According to ML-DFT-r2SCAN, Sr₃PbO₄ (strontium lead oxide) [Pmn2₁, orthorhombic] has a rigidity modulus of 31.8 GPa. According to ML-DFT-r2SCAN, HfSc8Ir3Rh3 [Cmcm] has a rigidity modulus of 58 GPa.